rhombohedral In2MgTe2S2 in R3m, #160 / ML-DFT-HSE06 / predicted band gap Eg 1.08 eV
monoclinic Ba8Zn3Bi7SbPd in P2_1, #4 / ML-GW (G₀W₀@r2SCAN) / predicted band gap Eg 0.78 eV
tetragonal MnWNbTa in P4mm, #99 / ML-DFT-r2SCAN / E_form -0.01 eV per atom
PbAs2Se4 bilayer / ML-r2SCAN+rVV10 (remark: this method failed a lab check) / ideal work of separation 0.323 J/m^2